Estimates for ideal, clean interfaces

AlN (10-10) [P63mc] deposited on IrF3 (10-11) [R-3c]
functional: ML-predicted r2SCAN+rVV10
work of separation: 2.23 J/m²

I4/mmm In(001) on R3m KBrO3(11-20)
functional: ML-predicted r2SCAN+rVV10
remark: this method failed a lab check: work of separation
work of separation: 0.42 J/m²

BeSiN2 (100) [Pna21] deposited on TlAgTe (101) [Pnma]
functional: ML-predicted r2SCAN+rVV10
work of separation: 1.04 J/m²

ZrNi3 (10-10) [P63/mmc] deposited on ThSe (100) [Fm-3m]
functional: ML-predicted r2SCAN+rVV10
work of separation: 2.65 J/m²

Au (100) [Fm-3m] deposited on Ti2GaC (0001) [P63/mmc]
functional: ML-predicted r2SCAN+rVV10
work of separation: 4.39 J/m²

Y2BiO2 (101) [I4/mmm] deposited on HfH2 (101) [I4/mmm]
functional: ML-predicted r2SCAN+rVV10
work of separation: 1.33 J/m²

CuAu (110) [P4/mmm] deposited on TaC (100) [Fm-3m]
functional: ML-predicted r2SCAN+rVV10
work of separation: 2.07 J/m²

NiO (100) [Fm-3m] deposited on AlInAs2 (001) [P-4m2] [zincblende (100)]
functional: ML-predicted r2SCAN+rVV10
work of separation: 0.93 J/m²

CrB (010) [Cmcm] deposited on La2O3 (01-11) [P-3m1]
functional: ML-predicted r2SCAN+rVV10
remark: this method failed a lab check: work of separation
work of separation: 1.41 J/m²

Cmcm Pd3Te2(021) on Cmcm CaTi2O4(001)
functional: ML-predicted r2SCAN+rVV10
work of separation: 1.64 J/m²

Pnnm Zr2Se(100) on P42/nmc ZrO2(100)
functional: ML-predicted r2SCAN+rVV10
remark: this method failed a lab check: work of separation
work of separation: 1.36 J/m²

Cr (111) [Im-3m] deposited on TbHg (110) [Pm-3m]
functional: ML-predicted r2SCAN+rVV10
work of separation: 2.87 J/m²

Im-3m Fe(110) on Fm-3m Ir(111)
functional: ML-predicted r2SCAN+rVV10
work of separation: 5.65 J/m²

Mn5Ge3 (10-10) [P63/mcm] deposited on AlInAs2 (100) [P-4m2] [zincblende (110)]
functional: ML-predicted r2SCAN+rVV10
remark: this method failed a lab check: work of separation
work of separation: 1.46 J/m²

C2/c Cu6Sn5(001) on P63/mmc Li3P(0001)
functional: ML-predicted r2SCAN+rVV10
remark: this method failed a lab check: work of separation
work of separation: 1.22 J/m²

Hf3Te2 (001) [I4/mmm] deposited on AgBr (100) [Fm-3m]
functional: ML-predicted r2SCAN+rVV10
remark: this method failed a lab check: work of separation
work of separation: 0.38 J/m²

Cu (110) [Fm-3m] deposited on ZrAl3 (101) [I4/mmm]
functional: ML-predicted r2SCAN+rVV10
work of separation: 3.42 J/m²

TiGa3 (101) [I4/mmm] deposited on YAg (110) [Pm-3m]
functional: ML-predicted r2SCAN+rVV10
work of separation: 2.6 J/m²

Ca (001) on top of HfGeO4 (001)
functional: ML-predicted r2SCAN+rVV10
remark: this method failed a lab check: a work of adhesion's change between two substrates
work of separation: 2.81 J/m²

C2/m CuAl(001) on P4/nmm BiOF(001)
functional: ML-predicted r2SCAN+rVV10
remark: this method failed a lab check: work of separation
work of separation: 1.5 J/m²

ZrTe3 (001) [P21/m] deposited on MoSi2 (110) [I4/mmm]
functional: ML-predicted r2SCAN+rVV10
work of separation: 1.18 J/m²

Pb (001) on top of MoB (112)
functional: ML-predicted r2SCAN+rVV10
remark: this method has passed no lab check, and failed one on pairs that react
work of separation: 1.71 J/m²

Cmcm YGe(111) on Cmcm TiSi2(010)
functional: ML-predicted r2SCAN+rVV10
work of separation: 2.58 J/m²

Fm-3m La(100) on Fd-3m YPt2(100)
functional: ML-predicted r2SCAN+rVV10
work of separation: 3.03 J/m²